SrNbSi2O7 (P2) by ML-HSE06 hybrid DFT -> estimated energy gap 2.1 eV
PuAsSe (I422) by ML-HSE06 hybrid DFT -> estimated energy gap 0.0 eV
Cs2Ca4Ag3Bi6 (Fmmm) by ML-HSE06 hybrid DFT -> estimated energy gap 0.0 eV
GdMnB4 (Pbam) by ML-HSE06 hybrid DFT -> estimated energy gap 0.0 eV
Cd5(SeH)2Se3Br2 (P21/m) by ML-HSE06+D3 -> estimated energy gap 2.3 eV
NiBe2BS4 (Cc) by ML-HSE06 hybrid DFT -> estimated energy gap 1.6 eV
AgIrO4 (P-1) by ML-HSE06 hybrid DFT -> estimated energy gap 0.4 eV
NaLiSc2Te4 (P3m1) by ML-HSE06 hybrid DFT -> estimated energy gap 1.2 eV
Ag2PtMoTe6 (P3m1) by ML-HSE06 hybrid DFT -> estimated energy gap 0.0 eV
BaCa2O3 (Cmcm) by ML-HSE06 hybrid DFT -> estimated energy gap 4.1 eV
RbLiZnSnS4 (I-4) by ML-HSE06 hybrid DFT -> estimated energy gap 3.3 eV
Rb2Pu3TaO12 (C2/m) by ML-HSE06 hybrid DFT -> estimated energy gap 2.1 eV
Mg2CuBr6 (P4/ncc) by ML-HSE06 hybrid DFT -> estimated energy gap 2.0 eV
NbInC2 (R-3m) by ML-HSE06 hybrid DFT -> estimated energy gap 0.0 eV
LiVOF3 (P-1) by ML-HSE06 hybrid DFT -> estimated energy gap 3.6 eV
NaLi2AsO4 (Pmn2_1) by ML-HSE06 hybrid DFT -> estimated energy gap 6.1 eV